Pd3P2S8 (#164), lithium interstitial, growth conditions giving the lowest defect formation energy / ML-r2SCAN+rVV10 with HSE06 band edges (remark: further charges may be stable) / formation energy with Fermi level at valence band top (charge -1) 3.85 eV
bytízite (Cu3SbSe3), oxygen-for-selenium substitution, growth conditions giving the lowest defect formation energy / ML-r2SCAN with HSE06 band edges (remark: further charges may be stable) / formation energy with Fermi level at valence band top (charge -1) 2.32 eV
Sc2TeSe2 (Immm), F on Te's site, in the growth that favours it most / ML-r2SCAN+rVV10 with HSE06 band edges (remark: further charges may be stable) / formation energy with Fermi level at valence band top (charge -1) 3.45 eV
Mg2Hf3O8 (#186), oxygen self-interstitial, growth conditions giving the lowest defect formation energy / ML-r2SCAN with HSE06 band edges (remark: further charges may be stable) / formation energy with Fermi level at valence band top (charge -1) 5.45 eV
CaMgGe (#62), oxygen-for-calcium substitution, growth conditions giving the lowest defect formation energy / ML-r2SCAN with HSE06 band edges (remark: further charges may be stable) / formation energy with Fermi level at valence band top (charge -1) 2.28 eV
PbPSe (#12), vacant lead site, growth conditions giving the lowest defect formation energy / ML-r2SCAN+rVV10 with HSE06 band edges (remark: further charges may be stable) / formation energy with Fermi level at valence band top (charge -1) 1.30 eV
MgSiO3 (#15), magnesium antisite on the silicon site, growth conditions giving the lowest defect formation energy / ML-r2SCAN with HSE06 band edges (remark: further charges may be stable) / formation energy with Fermi level at valence band top (charge -1) 5.97 eV
ordered Sr3BiAs0.5P0.5 (#22), sulfur-for-phosphorus substitution, growth conditions giving the lowest defect formation energy / ML-r2SCAN+rVV10 with HSE06 band edges (remark: further charges may be stable) / formation energy with Fermi level at valence band top (charge -1) 2.81 eV
Bi2O2(SeO4) (C2/c), Bi vacancy, in the growth that favours it most / ML-r2SCAN with HSE06 band edges (remark: further charges may be stable) / formation energy with Fermi level at valence band top (charge -1) 5.48 eV
SrLa2ZnS5 (I4/mcm), interstitial H, in the growth that favours it most / ML-r2SCAN with HSE06 band edges (remark: further charges may be stable) / formation energy with Fermi level at valence band top (charge -1) 3.71 eV
Mg4Sb2O (#139), vacant magnesium site, growth conditions giving the lowest defect formation energy / ML-r2SCAN+rVV10 with HSE06 band edges (remark: further charges may be stable) / formation energy with Fermi level at valence band top (charge -1) 1.38 eV
In2MoO6 (P321), Mo vacancy, in the growth that favours it most / ML-r2SCAN with HSE06 band edges (remark: further charges may be stable) / formation energy with Fermi level at valence band top (charge -1) 10.31 eV
LuBiO3 (#62), hydrogen interstitial, growth conditions giving the lowest defect formation energy / ML-r2SCAN with HSE06 band edges (remark: further charges may be stable) / formation energy with Fermi level at valence band top (charge -1) 4.36 eV
YSc3O6 (#206), gallium-for-yttrium substitution, growth conditions giving the lowest defect formation energy / ML-r2SCAN with HSE06 band edges (remark: further charges may be stable) / formation energy with Fermi level at valence band top (charge -1) 5.64 eV
gudmundite (FeSbS), oxygen-for-sulfur substitution, growth conditions giving the lowest defect formation energy / ML-r2SCAN with HSE06 band edges (remark: further charges may be stable) / formation energy with Fermi level at valence band top (charge -1) 3.04 eV
BaPbTeIF (P4/nmm), F vacancy, in the growth that favours it most / ML-r2SCAN with HSE06 band edges (remark: further charges may be stable) / formation energy with Fermi level at valence band top (charge -1) 3.25 eV